Rh3Sn7 in Im-3m, pair of Rh_Sn and Sn_Rh antisite defects, charge: 0 | ML-r²SCAN | close anti-site pair energy 3.0 eV
OSc6 in R-3, (01-12) face | ML-r²SCAN | E_vac − E_F 3.2 eV